These calculated values have been blurred a little, so none is exact.

For a Sr atom occupying a Hf lattice site paired with a La atom occupying a Hf lattice site (Sr_{Hf}–La_{Hf}) in monoclinic HfO2 (P21/c) (remark: the host may rearrange around La_Hf–Sr_Hf(0); the host may rearrange around La_Hf–Sr_Hf(-1)), the E(−1/0) - E_VBM expected from approximate r2SCAN is -0.18 eV.
In this work, the E(+1/+2) - E_VBM for a Sn atom occupying a Zn lattice site paired with an In atom occupying a Zn lattice site (Sn_{Zn}–In_{Zn}) in ZnO at the approximate HSE06 level is about 2.10 eV.
System: Si on C's site next to vanadium (V, which isn't a vacancy) on Si's site in 4H-SiC (P63mc); functional: approximate HSE06; E(0/+1) - E_VBM: about 1.46 eV.
Question: For an interstitial H atom paired with a Si atom occupying an Al lattice site (H_{i}–Si_{Al}) in theta-Al2O3 (C2/m), what is the E(0/+2) - E_VBM in approximate r2SCAN? Answer: about 2.8 eV.
With approximate HSE06, the E(−3/−2) - E_VBM for P on Ge's site next to a vacancy of Ge in diamond-cubic Ge (Fd-3m) is 0.50 eV.
The E(0/+1) - E_VBM for an O vacancy paired with antisite N on the O sublattice (V_{O}–N_{O}) in sinoite (Si2N2O), according to approximate PBE0, is 2.66 eV.
Using approximate HSE06, we find that the E(+3/+4) - E_VBM for a N atom occupying an O lattice site paired with a La atom occupying a Zr lattice site (N_{O}–La_{Zr}) in zircon (ZrSiO4) (remark: La_Zr–N_O(+4) may not be converged; La_Zr–N_O(+3) may not be converged; the host may rearrange around La_Zr–N_O(+3); the host may rearrange around La_Zr–N_O(+4)) is 0.82 eV.
